Surrogate-model predictions

## Pm-3m ScPd3 (100) grown on Fm-3m CaF2 (111)
estimated r2SCAN+rVV10 results
remark: this method failed a lab check: work of separation
work of interfacial separation: 0.75 J/m2

## P-62m Pt2Ge (10-10) grown on P63/mmc Cd (0001)
estimated r2SCAN+rVV10 results
work of interfacial separation: 2.11 J/m2

## P4132 Ta3Al2C(110) on Im-3m Li(110)
estimated r2SCAN+rVV10 results
work of interfacial separation: 2.41 J/m2

## Pm-3m MgAu (110) grown on Fm-3m Pt (111)
estimated r2SCAN+rVV10 results
work of interfacial separation: 3.24 J/m2

## I4/mcm Hf2Ge (211) grown on Fd-3m PrMg2 (111)
estimated r2SCAN+rVV10 results
work of interfacial separation: 2.28 J/m2

## Pm-3m CoGa(110) on P-3m1 ZrTe2(0001)
estimated r2SCAN+rVV10 results
work of interfacial separation: 0.64 J/m2

## R-3m LiPb(01-12) on C2/m HgCdO2(11-1)
estimated r2SCAN+rVV10 results
remark: this method failed a lab check: work of separation
work of interfacial separation: 1.24 J/m2

## Fm-3m Pd(111) on Fddd RuGa2(001)
estimated r2SCAN+rVV10 results
remark: this method failed a lab check: work of separation
work of interfacial separation: 4.33 J/m2

## Fm-3m Ir (111) grown on P-6m2 TaN (11-20)
estimated r2SCAN+rVV10 results
work of interfacial separation: 4.35 J/m2

## P4/mmm MnIr (112) grown on Pm-3m VIr3 (100)
estimated r2SCAN+rVV10 results
work of interfacial separation: 5.14 J/m2

## I4/mcm Co2B(101) on P-6m2 MoP(10-11)
estimated r2SCAN+rVV10 results
work of interfacial separation: 3.92 J/m2

## I4/mcm Ta5Ge3 (110) grown on P63/mmc Os (10-10)
estimated r2SCAN+rVV10 results
work of interfacial separation: 5.51 J/m2

## Fd-3m NdPt2 (110) grown on P-421c Pd4Se (110)
estimated r2SCAN+rVV10 results
work of interfacial separation: 3.51 J/m2

## P3121 GaAsO4 (0001) grown on Fddd Ag2SO4 (001)
estimated r2SCAN+rVV10 results
work of interfacial separation: 1.16 J/m2

## Cmcm LaRh (111) grown on R-3m Al4C3 (0001)
estimated r2SCAN+rVV10 results
remark: this method failed a lab check: work of separation
work of interfacial separation: 1.43 J/m2

## Pm-3m TmAu(111) on P-6m2 WC(10-11)
estimated r2SCAN+rVV10 results
work of interfacial separation: 3.18 J/m2